# Surrogate-model predictions for known or invented materials (not first-principles results)

[ML-r2SCAN] Ti10Ga10Fe10Co2Ir3Rh5 [P-4m2, no. 115]: log moment slope with log volume = 4.18
[ML-r2SCAN] La2Co3PtAs4 [P-4m2, no. 115]: log moment slope with log volume = 1.32